Properties predicted by machine learning (not first-principles results):

| formula | space group | case | method | result |
|---|---|---|---|---|
| K2NiF4 | I4/mmm | at 300 K | ML-r²SCAN+U | isotopically pure lattice thermal conductivity 3.1 W/(m K) |
| K<sub>5</sub>Cr<sub>9</sub>Cu<sub>3</sub>O<sub>28</sub> | P2<sub>1</sub>, No. 4 | temp. 300 K | ML-r²SCAN+U | isotopically pure lattice thermal conductivity 0.7 W/(m K) |
| K<sub>2</sub>Be<sub>2</sub>Hg<sub>9</sub>Te<sub>2</sub>S<sub>8</sub> | P4<sub>2</sub>/mcm, No. 132 | temp. 300 K | ML-r²SCAN | isotopically pure lattice thermal conductivity 0.4 W/(m K) |
| Gd<sub>10</sub>Lu<sub>3</sub>Sc<sub>3</sub>O<sub>24</sub> | R3, No. 146 | - | ML-r²SCAN | mean lattice thermal conductivity with one isotope of each element at 300 K by the Boltzmann equation in r2SCAN 6 W/(m K) |
| CdIn<sub>2</sub>GeAs<sub>4</sub> | I-42m, No. 121 | - | ML-r²SCAN+rVV10 | mean lattice thermal conductivity with one isotope of each element at 300 K by the Boltzmann equation in r2SCAN 10 W/(m K) |
| Hf5Zn4Ge6O26 | P21/c | - | ML-r²SCAN | mean lattice thermal conductivity with one isotope of each element at 300 K by the Boltzmann equation in r2SCAN 3.1 W/(m K) |
| CaZnGe<sub>2</sub>O<sub>6</sub> | C2/c, No. 15 | temp. 300 K | ML-r²SCAN+U | isotopically pure lattice thermal conductivity 4 W/(m K) |
| Cd2GeS4 | I-42m | - | ML-r²SCAN | mean lattice thermal conductivity with one isotope of each element at 300 K by the Boltzmann equation in r2SCAN 4 W/(m K) |
| LiMgPdSn-type TiFeCoAl | - | temp. 300 K | ML-r²SCAN | isotopically pure lattice thermal conductivity 78 W/(m K) |
| SnNb<sub>2</sub>O<sub>7</sub> | P2<sub>1</sub>/c, No. 14 | temp. 300 K | ML-r²SCAN | isotopically pure lattice thermal conductivity 4 W/(m K) |
| CdGa2Se4 | P-3 | at 300 K | ML-r²SCAN+rVV10 | isotopically pure lattice thermal conductivity 2.8 W/(m K) |
| La<sub>2</sub>FeSbO<sub>7</sub> | Imma, No. 74 | temperature: 300 | ML-r²SCAN | mean lattice thermal conductivity with one isotope of each element at 300 K by the Boltzmann equation in r2SCAN 3.0 W/(m K) |